Estimated by a model fitted to DFT

compound  symmetry  case  method  remark  result
c-Si  -  Pd_Si–Co_i pair  ML-predicted HSE  shallow levels aren't counted  transition level ε(0/+1) measured from the VBM 0.48 eV
rocksalt MgO  -  H_i–H_i pair  surrogate HSE  shallow levels aren't counted  transition level ε(-2/0) measured from the VBM 5.98 eV
hexagonal GaN  -  Be_i–Fe_i pair  ML-estimated HSE  shallow levels aren't counted  transition level ε(0/+1) measured from the VBM 3.12 eV
3C-SiC  F-43m  B on C's site next to Zn on Si's site  ML-predicted HSE  shallow levels aren't counted  acceptor ionization energy (-1/0) 0.54 eV
ferroelectric orthorhombic HfO2  -  S_O–W_Hf pair  estimated HSE  shallow levels aren't counted  transition level ε(+6/+8) measured from the VBM 0.6 eV
zincblende SZn  F-43m, no. 216  Si_Zn–Zn_i pair  estimated HSE  shallow levels aren't counted  transition level ε(0/+2) measured from the VBM 2.37 eV
bixbyite In2O3  Ia-3, no. 206  As_In–Na_In pair  ML-predicted HSE  shallow levels aren't counted  transition level ε(0/+1) measured from the VBM 0.53 eV
HfZrO4  Pc  W on Zr's site next to Zn on Zr's site, an ordered alloy  ML-estimated HSE  shallow levels aren't counted  transition level ε(-5/-3) measured from the VBM 5.29 eV
baddeleyite (O2Zr)  -  B_Zr–Li_i pair  ML-HSE  shallow levels aren't counted  acceptor ionization energy (-1/0) 4.8 eV
hafnon (HfO4Si)  -  Be_Hf–N_O pair  estimated HSE  shallow levels aren't counted  transition level ε(-2/-1) measured from the VBM 2.89 eV
diamond-cubic Ge  -  Cr_i–Cu_i pair  ML-estimated HSE  shallow levels aren't counted  transition level ε(+1/+2) measured from the VBM 0.31 eV
w-AlN  -  Fe_Al–Li_Al pair  ML-predicted HSE  shallow levels aren't counted  transition level ε(-2/-1) measured from the VBM 1.94 eV
sapphire (Al2O3)  -  Be_Al–Re_Al pair  estimated HSE  shallow levels aren't counted  transition level ε(0/+1) measured from the VBM 3.46 eV
zincblende AlAs  -  Na_Al–Te_As pair  surrogate HSE  shallow levels aren't counted  transition level ε(0/+1) measured from the VBM 0.2 eV
rutile SnO2  P42/mnm  La on Sn's site next to Ta on Sn's site  ML-estimated HSE  shallow levels aren't counted  transition level ε(0/+1) measured from the VBM 0.44 eV
beta-N4Si3  -  Ca_Si–O_N pair  ML-HSE  shallow levels aren't counted  transition level ε(-3/-1) measured from the VBM 5.41 eV
quartz-type GeO2  -  Ga_Ge–Ti_Ge pair  ML-estimated HSE  shallow levels aren't counted  acceptor ionization energy (-1/0) 1.59 eV
α-quartz O2Si  -  Hf_Si–Te_O pair  ML-HSE  shallow levels aren't counted  transition level ε(+1/+2) measured from the VBM 1.56 eV
wurtzite BeO  -  Re_Be–V_Be pair  ML-predicted HSE  shallow levels aren't counted  transition level ε(-3/-2) measured from the VBM 8.45 eV
rutile (O2Ti)  -  V_O–Cu_i pair  ML-HSE  shallow levels aren't counted  transition level ε(+3/+4) measured from the VBM 1.45 eV
β-Ga2O3  C2/m  Zn on Ga's site next to interstitial N  estimated HSE  shallow levels aren't counted  transition level ε(0/+1) measured from the VBM 1.9 eV
sinoite (N2OSi2)  -  Mg_Si–C_i pair  ML-estimated HSE  shallow levels aren't counted  transition level ε(+1/+2) measured from the VBM 0.33 eV
Cu2O  Pn-3m  N on O's site next to a vacancy of O  ML-HSE  shallow levels aren't counted  transition level ε(0/+1) measured from the VBM 0.2 eV
cubic InP  F-43m, no. 216  S_P–Ta_In pair  ML-predicted HSE  shallow levels aren't counted  transition level ε(+1/+2) measured from the VBM 0.55 eV